Machine-learning estimates for known or invented materials (not first-principles results).

tetragonal Li4MgMn3F14 (P4_2/mcm) by ML-hybrid DFT (HSE06) -> predicted bandgap 2.94 eV
NaFe(SO4)F (P-1), at 300 K by ML-r²SCAN+U -> κL (isotopically pure) 1.33 W/mK
Mo(110) on B2O3(01−11) (trigonal boria structure) by ML-r²SCAN+rVV10 with HSE06 band edges -> Schottky barrier height for electrons 3.25 eV
triclinic Ta3H4Rh3O15 (P-1) by ML-DFT (r2SCAN) -> B0 147 GPa
orthorhombic Sc6NbAs4 (Pnma), (011)-oriented surface by ML-DFT (r2SCAN) -> γ_surf 1.26 J/m^2
tetragonal Ti3Pd4 (I4/mmm) by ML-DFT (r2SCAN) -> predicted bandgap 0.00 eV
Pt3Ba on amorphous HfO2 by ML-DFT (r2SCAN) (remark: a learned potential made the glass) -> W_sep (unrelaxed) 1.78 J/m^2
LiAlGe(110)/Cu(111) junction by ML-r²SCAN+rVV10 (remark: this method failed a lab check) -> work of separation (WoS) 2.25 J/m^2
Ba5Sn2O5(O2)2 (P-1) by ML-DFT (r2SCAN) -> low-frequency dielectric constant 22.8
(SiO2)0.465(ZnO)0.454(B2O3)0.081 glass by ML-r²SCAN with HSE06's shift (remark: a learned potential made the glass; this method failed a lab check) -> predicted Tauc optical gap 4.43 eV
orthorhombic LaHf3BiF18 (Amm2) by ML-GW (G0W0@r²SCAN) -> predicted bandgap 9.64 eV
Ga13Ge23Se64 glass (at.%) by an ML model of a learned potential -> specific mass 4.28 g cm⁻³
cubic Sc7Fe8Ir16Pt (Fm-3m) by ML-DFT (r2SCAN) -> ωp 2.82 eV
rhombohedral ordered InSiSe0.6S0.4 (R-3m), carriers: electrons by ML-HSE06 with spin-orbit coupling where it matters, over all directions -> average electron effective mass 0.225 m₀
As24Se43S33 glass (at.%) by ML-r²SCAN+rVV10 (remark: a learned potential made the glass) -> formation energy per atom (E_form) 0.02 eV atom⁻¹
interface between a-Ti0.7Hf0.3O2 and MoS2 monolayer by ML-r²SCAN with hybrid band edges (remark: a learned potential made the glass; this method failed a lab check) -> conduction-edge offset (insulator relative to the semiconductor) 0.78 eV
rhombohedral Zn3Mo2N4 (R-3m) by ML-DFT (r2SCAN) -> shear modulus 93 GPa
orthorhombic As3MnAlS7 (Pbcm), at 300 K by ML-DFT (r2SCAN) -> κL (isotopically pure) 1.51 W/mK
cubic ZnIn2Te4 (Fd-3m) by ML-r²SCAN+rVV10 -> isotopically pure average lattice thermal conductivity at 300 K (r2SCAN, BTE) 2.38 W/mK
CdTe(111)B/Ca3VN3(010) junction by ML-r²SCAN+rVV10 (remark: this method failed a lab check) -> work of separation (WoS) 1.06 J/m^2
ZnZrN2 (P3m1), Co on Zr's site by ML-r²SCAN with HSE06 band edges (remark: further charges may be stable) -> (-/0) thermodynamic transition level above the valence band edge 0.69 eV
monoclinic Ba3NF3 (P2_1/m), carbon incorporated on the nitrogen sublattice by ML-r²SCAN with HSE06 band edges (remark: further charges may be stable) -> (-/0) thermodynamic transition level above the valence band edge 1.71 eV
P63/mmc Lu(0001) on Pn-3m SiC2N4(110), fit 3 by ML-r²SCAN+rVV10 with HSE06 band edges (remark: this method failed a lab check) -> Schottky barrier height for electrons 2.34 eV
triclinic Rb3Pb2F7 (P1) by ML-r²SCAN+U -> mh 1.31 m₀